Learned estimates of DFT results (not first-principles results):

| crystal | method | remark | valence offset (film less substrate) [eV] |
|---|---|---|---|
| Cmcm Sr3Sn2O7(100) on P-4m2 AlInP2(100) [zincblende (110)] | ML-r2SCAN+rVV10 with HSE06 band edges | - | -2.28 |
| film of Fm-3m GeTe (110) on P6_3/mmc InGaO3 (0001) | ML-r2SCAN+rVV10 with HSE06 band edges | - | 3.81 |
| Pnma MoO3(100) on Fm-3m NaBr(100), fit 2 | ML-r2SCAN+rVV10 with HSE06 band edges | - | -2.37 |
| film of Fm-3m Xe (100) on I4_1/a HfGeO4 (001) | ML-r2SCAN+rVV10 with HSE06 band edges | - | 0.75 |
| I41/amd TaBO4(110) on P63/mmc MoTe2(0001), fit 2 | ML-r2SCAN+rVV10 with HSE06 band edges | - | -4.28 |
| film of R-3m B (10-11) on I-42d CuAlS2 (101) | ML-r2SCAN+rVV10 with HSE06 band edges | - | 1.14 |
| film of C2/m MgV2O6 (001) on P-3m1 HfS2 (0001) | ML-r2SCAN+rVV10 with HSE06 band edges | - | -1.01 |
| film of P4_2/nmc HfO2 (001) on I4_1/a SrMoO4 (001) | ML-r2SCAN+rVV10 with HSE06 band edges | - | 0.34 |
| film of Pnma NdScO3 (100) on P-4m2 HgCdTe2 (100) [zincblende (110)] | ML-r2SCAN+rVV10 with HSE06 band edges | 4f levels left out | -2.38 |
| P-43m Cu3VSe4(110) on Fd-3m C(100) | ML-r2SCAN+rVV10 with HSE06 band edges | - | 0.60 |
| film of Fm-3m CeO2 (111) on Fm-3m CrN (100) | ML-r2SCAN+rVV10 with HSE06 band edges | - | -2.00 |
| film of F-43m AlAs (110) on F-43m BP (111)A, fit 2 | ML-r2SCAN+rVV10 with HSE06 band edges | - | -0.34 |
| film of F-43m CdTe (110) on F-43m ZnSe (110) | ML-r2SCAN+rVV10 with HSE06 band edges | - | 0.49 |
| film of Fm-3m Xe (110) on Fd-3m Bi2Sn2O7 (110) | ML-r2SCAN+rVV10 with HSE06 band edges | - | -1.22 |
| film of I4/mmm Ba2PbO4 (001) on P4_2/nmc ZrO2 (100) | ML-r2SCAN+rVV10 with HSE06 band edges | - | 0.00 |
| film of P2_1/m TiS3 (001) on I-42d MgSiAs2 (001) | ML-r2SCAN+rVV10 with HSE06 band edges | - | 0.02 |
| Pnnm PtO2(100) on F-43m AlSb(110) | ML-r2SCAN+rVV10 with HSE06 band edges | - | -0.80 |
| I-42m Cu2CdSnTe4(001) on Fd-3m Ge(100) | ML-r2SCAN+rVV10 with HSE06 band edges | - | -0.36 |
| Fd-3m ZnCr2O4(100) on F-43m ZnTe(110) | ML-r2SCAN+rVV10 with HSE06 band edges | - | -1.92 |
| film of P4mm PbTiO3 (210) on I4/mcm TlInSe2 (211) | ML-r2SCAN+rVV10 with HSE06 band edges | - | -1.32 |
| R-3c Ga2O3(0001) on I41/amd TaBO4(110) | ML-r2SCAN+rVV10 with HSE06 band edges | - | 1.60 |
| film of F-43m ZnSe (110) on Fm-3m Li2Te (110) | ML-r2SCAN+rVV10 with HSE06 band edges | - | -0.16 |
| film of I4_1/a BaMoO4 (001) on I4/mmm Ca4P2O (001) | ML-r2SCAN+rVV10 with HSE06 band edges | - | -4.13 |
| film of P6_3/mmc BN (0001) on Pnma TcP3 (100) | ML-r2SCAN+rVV10 with HSE06 band edges | - | -1.39 |